# Surrogate-model predictions for possibly hypothetical materials

With ML-DFT (r2SCAN), we obtain for Ba₁₂YInSb₆Au₅ in R3m a min. plasma freq. of 0.63 eV.
With ML-DFT (r2SCAN), we obtain for Cr₂Lu₂C₃ in C2/m a min. plasma freq. of 1.48 eV.
Calculations on TiRu4Ge3 in Pmmm with ML-DFT (r2SCAN) yield a min. plasma freq. of 2.06 eV.
Calculations on Rh₆MnSi in P4/mmm with ML-DFT (r2SCAN) yield a min. plasma freq. of 3.51 eV.
With ML-DFT (r2SCAN), we obtain for CoMn₅ in Cmmm a min. plasma freq. of 2.63 eV.
Calculations on CrSnN₂ in P2/c with ML-r²SCAN+U yield a min. plasma freq. of 0.94 eV.
With ML-DFT (r2SCAN), we obtain for CuRh₂Pt in P4/mmm a min. plasma freq. of 5.69 eV.
Calculations on ScBeBa₂Se₅ in Cmc2₁ with ML-r²SCAN+rVV10 yield a min. plasma freq. of 0.91 eV.
Calculations on MoEu₂KO₆ in C2/m with ML-DFT (r2SCAN) yield a min. plasma freq. of 0.16 eV.
With ML-DFT (r2SCAN), we obtain for Pd₄BiTe₇ in P4̄m2 a min. plasma freq. of 2.76 eV.
With ML-r²SCAN+rVV10, we obtain for Nb₂S₃ in P2₁/m a min. plasma freq. of 1.19 eV.
With ML-DFT (r2SCAN), we obtain for SnPd₄Mg₅ in P4/mmm a min. plasma freq. of 5.71 eV.
Calculations on Ti6AlCu3Te6 in P63/mmc with ML-DFT (r2SCAN) yield a min. plasma freq. of 0.87 eV.
Calculations on Ag3MoBr2Cl6 in C2/m with ML-r²SCAN+U+rVV10 yield a min. plasma freq. of 0.59 eV.
With ML-DFT (r2SCAN), we obtain for ordered Mg₂Si₀.₂₅Sn₀.₅Ge₀.₂₅ in Immm a min. plasma freq. of 1.36 eV.
Calculations on Sn₂₃Co₄Gd₂Ca in R3̄m with ML-DFT (r2SCAN) yield a min. plasma freq. of 2.12 eV.